Properties predicted by machine learning for known or invented materials (not simulated directly):

formula  space group  functional  predicted band gap [eV]
Nb3FeC2  P63/mmc  ML-DFT (PBEsol)  0.00